Estimates, from a fitted model

For each compound: ML-estimated relative permittivity; ML-estimated enthalpy of formation ΔH_f [eV atom⁻¹]; ML-estimated shear modulus [GPa]; ML-estimated indentation hardness [GPa]; ML-estimated highest Γ-point phonon frequency [cm-1]
Sc2Ti2Se2O5: 30 -2.98 52 5.9 652
MgCa<sub>2</sub>Ge<sub>2</sub>O<sub>7</sub>: 13 -2.73 24 5.2 843
AgNbBaTeO<sub>7</sub>: 32 -2.09 47 5.6 850
Cu<sub>4</sub>P<sub>2</sub>S<sub>9</sub>: 9 -0.32 22 3.04 558
GeBi<sub>2</sub>Cl<sub>2</sub>O<sub>4</sub>: 23 -1.49 25 2.09 750
TiBaGe<sub>3</sub>O<sub>9</sub>: 12 -2.46 47 7.1 940
MnCuGa<sub>2</sub>O<sub>6</sub>: 14 -1.82 64 9.4 717
WBiAgCrO<sub>8</sub> (space group I4<sub>1</sub>/a): 26 -1.58 31 3.79 926